ML estimates for materials that may not exist.

We ran ML-r2SCAN+rVV10 with HSE06 band edges on the monoclinic XeF4(100)/tetragonal CuInS2(101) heterointerface and found that its valence band offset (film relative to the substrate) is -2.27 eV. When R-3 CrGeTe3(0001) on P63mc PbI2(0001) [4H polytype] is calculated with ML-r2SCAN+rVV10 with HSE06 band edges, the valence band offset (film relative to the substrate) is 1.32 eV. We ran ML-r2SCAN+rVV10 with HSE06 band edges on the hexagonal BN(0001)/orthorhombic ScAlN2(100) [wurtzite (11-20)] heterointerface and found that its valence band offset (film relative to the substrate) is -1.60 eV. When the cubic MgS(100)/monoclinic LaTaO4(001) heterointerface is calculated with ML-r2SCAN+rVV10 with HSE06 band edges, the valence band offset (film relative to the substrate) is 1.83 eV. When F-43m TmNiSb(110) on I4mm Pb2ZrTiO6(110) [perovskite (100)] is calculated with ML-r2SCAN+rVV10 with HSE06 band edges (remark: 4f levels left out), the valence band offset (film relative to the substrate) is 3.11 eV. When the tetragonal ZnF2(110)/tetragonal RbN3(001) heterointerface is calculated with ML-r2SCAN+rVV10 with HSE06 band edges, the valence band offset (film relative to the substrate) is -2.62 eV. We ran ML-r2SCAN+rVV10 with HSE06 band edges on the rhombohedral NaTmS2(0001)/orthorhombic Ca2Sn(100) heterointerface (remark: 4f levels left out) and found that its valence band offset (film relative to the substrate) is -3.44 eV. We ran ML-r2SCAN+rVV10 with HSE06 band edges on the trigonal Ho2O2Se(0001)/rhombohedral RbTbSe2(11-20) heterointerface, coincidence cell 4 (remark: 4f levels left out) and found that its valence band offset (film relative to the substrate) is 0.12 eV. When the cubic SrTiO3(100)/cubic ErNiSb(110) heterointerface is calculated with ML-r2SCAN+rVV10 with HSE06 band edges (remark: 4f levels left out), the valence band offset (film relative to the substrate) is -3.26 eV. We ran ML-r2SCAN+rVV10 with HSE06 band edges on the β-YSF(10-10)/orthorhombic Ag2SiO3(010) heterointerface, coincidence cell 2 and found that its valence band offset (film relative to the substrate) is 0.02 eV. When the rhombohedral NaYS2(0001)/rhombohedral CaPdF6(01-12) heterointerface is calculated with ML-r2SCAN+rVV10 with HSE06 band edges, the valence band offset (film relative to the substrate) is 3.22 eV. We ran ML-r2SCAN+rVV10 with HSE06 band edges on the zircon-type GdVO4(100)/orthorhombic KCuO2(010) heterointerface (remark: 4f levels left out) and found that its valence band offset (film relative to the substrate) is -2.44 eV.